ML-r2SCAN+rVV10 gives Fm-3m Ir2P(100) on I4/mmm Ba3In2O6(001) (remark: this method failed a lab check) a work of separation of 1.57 J/m².

ML-r2SCAN+rVV10 with HSE06 band edges predicts that F-43m NiMnSb(111) on P63/mmc SrIn2P2(0001) (remark: this method failed a lab check) has an electron barrier of 0.91 eV.